Properties predicted by machine learning for materials that may not exist

ML-PBEsol with spin–orbit coupling predicts that SrTaNb7Ir (space group Cm) has an electrical resistivity at 300 K of 48 μΩ·cm.
ML-DFT-r2SCAN predicts that La3PtBi2Sb (space group Ima2) has an electrical resistivity at 300 K of 118 μΩ·cm.